monolayer ZrS3 on Pd(110) by ML-r2SCAN+rVV10 with HSE06 band edges (remark: this method failed a lab check) -> n-type barrier height 0.47 eV
1L Bi2Se3/Ag(110) by ML-r2SCAN+rVV10 with HSE06 band edges (remark: this method failed a lab check) -> n-type barrier height -0.89 eV
1L arsenene/VN(100) by ML-r2SCAN+rVV10 with HSE06 band edges (remark: this method failed a lab check) -> n-type barrier height 0.35 eV
monolayer SnSe on Mo(111) by ML-r2SCAN+rVV10 with HSE06 band edges (remark: this method failed a lab check) -> n-type barrier height 0.62 eV